Estimates for ideal, clean interfaces

Q: What does surrogate r2SCAN+rVV10 give for a Mg(10-10)/YIr2(111) stack?
A: The work per unit area to separate the interface into two free surfaces is 2.9 J m-2.

Task: estimate the surrogate r2SCAN+rVV10 result for Pnma Ni2Ge(001) on Fd-3m YNi2(100).
Answer: work per unit area to separate the interface into two free surfaces 3.7 J m-2

Q: What does surrogate r2SCAN+rVV10 give for Cmce CoGe2(201) on P-6m2 NbN(10-11)?
A: The work per unit area to separate the interface into two free surfaces is 3.3 J m-2.

Task: estimate the surrogate r2SCAN+rVV10 result for a Ta2Se(001)/NaBr(100) stack (remark: this method failed a lab check: work of separation).
Answer: work per unit area to separate the interface into two free surfaces 0.3 J m-2